Machine-learning estimates, not calculations

monoclinic HfO2 [P21/c], interstitial N atom as a nearest neighbour of one Ca atom in place of a host Hf atom
functional: ML-HSE06
energy gain upon Ca_Hf(-2) + N_i(-3) → Ca_Hf–N_i(-5): -0.92 eV

theta-Al2O3, pair made of vanadium at an interstitial site and silicon incorporated on the aluminum sublattice
functional: surrogate HSE06 hybrid DFT
remark: shallow levels aren't counted
(0/-) CTL above the VBM: 6.07 eV

hexagonal GaN, Ag atom occupying a Ga site paired with a Be_Ga substitution
functional: ML-predicted HSE06
binding energy of the -2 complex: -0.03 eV

ZrO2 [P42/nmc], Mg_Zr bound to a nearest-neighbour Zr vacancy in the -6 charge state, tetragonal
functional: ML-estimated r2SCAN
energy barrier for diffusion (excluding formation): 2.61 eV

diamond cubic Si [Fd-3m], Br_Si substitution paired with a Ge_Si substitution
functional: ML-predicted HSE06
neutral-state association energy: 0.15 eV

SiC, S_Si-V_Si pair in charge state -2, 3C
functional: ML-estimated HSE06
migration enthalpy: 4.68 eV

α-quartz SiO2, P_Si-Zn_Si pair
functional: estimated HSE06
fixed-charge binding energy for P_Si(+1) + Zn_Si(-2) → P_Si–Zn_Si(-1): 2.47 eV

wurtzite AlN [P63mc], nearest-neighbor pair of interstitial H and substitutional Sb on the Al sublattice
functional: ML-estimated HSE06
remark: shallow levels aren't counted
+3/+1 ionization level above the VBM: 1.67 eV